Machine-learning estimates, not calculations

With surrogate HSE06, we obtain for the I-on-O substitution next to Y occupying one Hf site in polar orthorhombic HfO2 a binding energy (positive if they attract) (I_O(+1) + Y_Hf(-1) → I_O–Y_Hf(0)) of 0.41 eV.

Calculations on Zr_Si bound to a nearest-neighbour Si vacancy, q = +1 in SiC [P63mc] (4H) with ML-estimated r2SCAN yield an activation energy for migration of 5.02 eV.